# Estimates from a network trained on simulations for possibly hypothetical materials

[ML-r2SCAN] Sn2Pt4SeS5 (P21): bulk modulus = 112 GPa
[ML-PBEsol] Zr3SiNi (Pm-3m, #221): bulk modulus = 133 GPa